A fitted model's guesses for materials that may not exist (not simulated directly)

According to ML-r2SCAN+rVV10, triclinic C16H11BrO2 (P-1) has a mh* of 7.5 m_e.